Estimates, from a fitted model

For each compound: ML-estimated direct gap [eV]; ML-estimated band-gap energy [eV]; ML-estimated optical dielectric constant
ScCs2B4H20N4, 5.52, 4.91, 2.62
Fe2DyO4 [R-3m, #166], 1.03, 0.42, 5.3
VNO [P2_1/c, #14], 1.91, 1.28, 8.8
AlCsGe2O6, 5.89, 5.39, 2.73
Sn2Ag2Se8Pd3, 0.80, 0.68, 14.6
Rb2PdS2, 2.63, 1.79, 4.97
Hf0.8Zr0.2NCl, 3.50, 2.88, 4.95
PbZr0.17Mo0.83O3, 1.66, 1.47, 7.2
O7F2 [C2/c, #15], 4.18, 4.02, 2.71
FeNa2Se2, 1.71, 1.53, 4.82
BiTlS3, 1.22, 1.06, 10.1
ZnV1.96P0.04O6, 2.64, 2.10, 5.2
(ZrH3NH3)3Sb2I9, 1.99, 1.40, 4.75
Li4Te2RuPtO10, 1.83, 1.71, 4.38
CuSrTbSe3 [Pnma, #62], 2.18, 2.00, 6.5
Cu2Sm5Rb3S10, 2.09, 1.98, 5.4
H2Ta4O11, 4.28, 4.03, 4.78
Na2Si2Pd [P-3m1, #164], 1.12, 0.97, 10.9
LuSeBr, 3.58, 3.17, 4.75
VSbIr, 0.78, 0.44, 23.5
Zr4S3O4, 3.03, 2.91, 6.9
Ba3Sr4Li2Sn4, 0.40, 0.51, 14.3
Dy1.82La0.18Zr2O7, 5.00, 4.86, 4.23
Pr6As4WS18, 2.00, 1.82, 7.3
CsRb5Se3, 3.07, 2.74, 3.27
Tl2Sr2S3, 2.69, 2.39, 6.1
Bi3Rb5SeCl18, 3.64, 2.68, 3.59
Li2HgTe8Sn3, 0.84, 0.74, 10.2
Al0.45AsGa3.55Sb3, 0.96, 0.83, 13.1
Ca0.75Ba0.25ZrN2, 1.89, 1.84, 8.0
PbTlI3Br2, 1.95, 1.90, 6.0
InFeS, 0.84, 0.62, 12.9